Output of a DFT surrogate (not calculations):

At the ML-r2SCAN+D3 level, a-Ge$_{0.54}$Se$_{0.29}$Te$_{0.09}$Si$_{0.08}$ (remark: a learned potential made the glass) shows a formation energy of -0.04 eV/atom.